Estimated by a model fitted to DFT

Compound, Theory, Remark, Separation work [J/m2]
Fe3Al (100)/Sr3Ti2O7 (001), ML-estimated r2SCAN+rVV10, this method failed a lab check: work of separation, 1.5
Ti3O (0001)/Ga (001), ML-estimated r2SCAN+rVV10, -, 3.5
Ccce AuSn4(010) on I4/mmm Rb2HgO2(001), ML-estimated r2SCAN+rVV10, this method failed a lab check: work of separation, 0.3
Mo (110)/WC (10-10), ML-estimated r2SCAN+rVV10, -, 5.8
ScSi (111)/Pd7Se2 (10-1), ML-estimated r2SCAN+rVV10, -, 3.3
Pd (111)/BiInO3 (010), ML-estimated r2SCAN+rVV10, this method failed a lab check: work of separation, 1.7
CdSnAs2 (110)/CdZnTe2 (112) [zincblende (110)], ML-estimated r2SCAN+rVV10, -, 1
hexagonal CuAlO2 (10-10)/Si (100), ML-estimated r2SCAN+rVV10, -, 1